Formula, Symmetry, Case, Method, Remark, (+1/0) donor level below the conduction band [eV]
La₃S₈Tl₃Zr, "R-3m, no. 166", niobium replacing zirconium, ML-r2SCAN+rVV10 with HSE06 band edges, further charges may be stable, 0.84